# Output of a DFT surrogate for possibly hypothetical materials (not first-principles results)

Cs5Li5CuAgBr8 (space group No. 143); ML-r2SCAN+rVV10; ΔEf: -1.53 eV per atom
monoclinic Ni3Sn4(100) with a hexagonal NiAs(10-10) overlayer; ML-r2SCAN+rVV10 (remark: this method failed a lab check); work of separation (WoS): 2.17 J/m2
Gd2Ni3Si (10-10) surface (space group No. 194); ML-r2SCAN+rVV10; electron work function: 3.07 eV
Sr4In2O7 (001) surface (space group No. 14); an ML model of the study of adsorption in HSE06+D4 (starting from r2SCAN's structures); E_ads(F) from HSE06+D4: 0.31 eV
Li3MgSbO5 (space group P-1); ML-r2SCAN; εs: 13.9
Al3GaGe4S14 (space group No. 1); ML-r2SCAN; lattice contribution to the thermal conductivity at 300 K (directional average, single isotope per element, r2SCAN + BTE): 4.9 W/(m K)
La3Au8In3 (space group No. 71), In/La site exchange, charge: 0; ML-r2SCAN; total energy change on exchanging the positions of two nearby atoms: 1.07 eV
YScO3/NaSbO3 heterojunction grown on PrScO3(001); an ML model of a dielectric-dependent hybrid with spin–orbit coupling (remark: this method failed a lab check); valence band step from NaSbO3 to YScO3: 0.53 eV
Fe(110)–Zr-terminated orthorhombic perovskite-structured SrZrO3(101) interface; ML-r2SCAN+rVV10 with HSE06 band edges; n-type barrier height: 1.85 eV
NiCaIn6 (space group No. 187); ML-r2SCAN; bulk modulus K: 53 GPa
Cu2Ag2IrPd9 (space group No. 2); ML-r2SCAN; intraband plasma frequency: 3.59 eV
Be2HfO4 (space group No. 21); ML-r2SCAN; high-frequency dielectric constant ε∞: 3.80
melt-quenched amorphous AsTeSe (atomic ratio As:Te:Se = 32:38:30); ML-r2SCAN+rVV10 (remark: a learned potential made the glass); dens.: 5.03 g cm⁻³
C5H3AgN6 (space group No. 14), 300 K; ML-r2SCAN; isotope-pure lattice thermal conductivity (LTC): 1.05 W/(m K)
Ba6TeSe3S2 (001) surface (space group No. 12); ML-r2SCAN+rVV10; VBM depth below vacuum: 4.45 eV
BaNi2Pd (space group No. 166); ML-r2SCAN; ΔEf: -0.12 eV per atom
Sr2HgAsP (space group No. 36); ML-r2SCAN+rVV10; bulk modulus K: 48.3 GPa
LiCd2Zn2AlS6 (space group No. 1); ML-r2SCAN+rVV10; mh*: 1.28 m0
Tl2TeO3 (space group No. 147), tellurium-on-thallium antisite (TeTl), optimal growth conditions for forming the defect; ML-r2SCAN with HSE06 band edges (remark: further charges may be stable); formation energy (EF = Eg/2): 0.82 eV
La2BiTaO7 (space group No. 20); ML-r2SCAN; electron effective mass m*: 1.35 m0
Mg2TiO4 (space group No. 164), titanium self-interstitial (Ti_i), optimal growth conditions for forming the defect; ML-r2SCAN with HSE06 band edges (remark: further charges may be stable); formation energy (EF = Eg/2): 0.47 eV
Zr12CoPb3O7 (space group No. 107); ML-r2SCAN; intraband plasma frequency: 2.45 eV
melt-quenched amorphous CaTeSe (atomic ratio Ca:Te:Se = 37:55:8); ML-r2SCAN+rVV10 (remark: a learned potential made the glass); Young's modulus: 30.4 GPa
Fe2Al2N (space group No. 115); ML-r2SCAN; estimated VBM–CBM gap: 0.00 eV